Machine-learning estimates for materials that may not exist (not simulated directly):

We ran ML-r2SCAN+rVV10 on TaB (101) (CrB structure) covered by Cu (001) (remark: this method failed a lab check) and found that its interfacial work of separation is 3.68 J m-2.
When Co(0001) on RuO2(101) (rutile structure) is calculated with ML-r2SCAN+rVV10 (remark: this method failed a lab check), the interfacial work of separation is 2.82 J m-2.
When Y-terminated YB2 (0001) (aluminium diboride structure) covered by Sc (0001) is calculated with ML-r2SCAN+rVV10 (remark: this method failed a lab check), the interfacial work of separation is 2.56 J m-2.
We ran ML-r2SCAN+rVV10 on SrF2 (111) (fluorite structure) covered by V (110) (remark: this method failed a lab check) and found that its interfacial work of separation is 0.66 J m-2.
We ran ML-r2SCAN+rVV10 on Cu(001) on TiSi2(010) (C49 structure) (remark: this method failed a lab check) and found that its interfacial work of separation is 3.12 J m-2.
We ran ML-r2SCAN+rVV10 on Pt(111) on MgAl2O4(001) (spinel structure) (remark: this method failed a lab check) and found that its interfacial work of separation is 0.91 J m-2.
When MgF2 (110) (rutile structure) covered by Ru (0001) is calculated with ML-r2SCAN+rVV10 (remark: this method failed a lab check), the interfacial work of separation is 0.70 J m-2.
When Ti2N (101) (anti-rutile structure) covered by NiAl (110) is calculated with ML-r2SCAN+rVV10 (remark: this method failed a lab check), the interfacial work of separation is 2.79 J m-2.
We ran ML-r2SCAN+rVV10 on Ba(110) on Nb-ended NbB2(0001) (aluminium diboride structure) (remark: this method failed a lab check) and found that its interfacial work of separation is 1.98 J m-2.
When Be(0001) on MoO3(100) (molybdite structure) is calculated with ML-r2SCAN+rVV10 (remark: this method failed a lab check), the interfacial work of separation is 1.66 J m-2.
When Zn(0001) on LiCl(110) (rock salt structure) is calculated with ML-r2SCAN+rVV10 (remark: this method failed a lab check), the interfacial work of separation is 0.35 J m-2.
When Pt3Sn(111) on HfC(001) (rock salt structure) is calculated with ML-r2SCAN+rVV10 (remark: this method failed a lab check), the interfacial work of separation is 2.66 J m-2.
We ran ML-r2SCAN+rVV10 on B2O3 (01−11) (trigonal boria structure) covered by Nb (110) (remark: this method failed a lab check) and found that its interfacial work of separation is 0.86 J m-2.
We ran ML-r2SCAN+rVV10 on CeO2 (111) (fluorite structure) covered by AgMg (110) (remark: this method failed a lab check) and found that its interfacial work of separation is 1.45 J m-2.
We ran ML-r2SCAN+rVV10 on Ir(111) on Li3PO4(010) (lithiophosphate structure) (remark: this method failed a lab check) and found that its interfacial work of separation is 0.73 J m-2.
When V2C (111) (ζ-Fe2N structure) covered by Rh (111) is calculated with ML-r2SCAN+rVV10 (remark: this method failed a lab check), the interfacial work of separation is 4.56 J m-2.